{"formula": "film of I4/mcm dizirconium silicide (101) on P-3m1 Rb2PtC2(11-20)", "xc": "ML-r2SCAN+rVV10", "interface dipole (ID) [eV]": 1.48}
{"formula": "R-3 BaSnF6(01-12) on Fm-3m PbS(100), fit 2", "xc": "ML-r2SCAN+rVV10", "interface dipole (ID) [eV]": 0.11}
{"formula": "film of R-3m RbTmS2(10-14) on P63/mmc InGaO3(10-12), coincidence cell 3", "xc": "ML-r2SCAN+rVV10", "interface dipole (ID) [eV]": -1.38}
{"formula": "film of I4/mcm Zr2Ni(211) on P-4m2 InGaSb2(001) [zincblende (100)]", "xc": "ML-r2SCAN+rVV10", "interface dipole (ID) [eV]": -0.32}
{"formula": "film of Pnma bismuth sulfide (100) on Cmc21 Ca3Ti2O7(100)", "xc": "ML-r2SCAN+rVV10", "interface dipole (ID) [eV]": 1.52}
{"formula": "film of P63/mmc technetium(0001) on Cmc21 aluminum tetraoxycarbide (110)", "xc": "ML-r2SCAN+rVV10", "interface dipole (ID) [eV]": 0.19}
{"formula": "P63/m Si3N4(0001) on C2/m SrBi2O4(100)", "xc": "ML-r2SCAN+rVV10", "interface dipole (ID) [eV]": 2.67}
{"formula": "film of Pnnm osmium diantimonide (110) on P42/mnm iron trigallide (111)", "xc": "ML-r2SCAN+rVV10", "interface dipole (ID) [eV]": 0.19}